{"compound": "Cr₂NbTe₆", "space_group": "C2/m", "method": "ML-r2SCAN+rVV10", "predicted bandgap energy [eV]": 0.00}
{"compound": "La2Au8InSn", "space_group": "P-4m2", "system": "(110) surface", "method": "ML-r2SCAN", "surface formation energy [J m⁻²]": 0.82}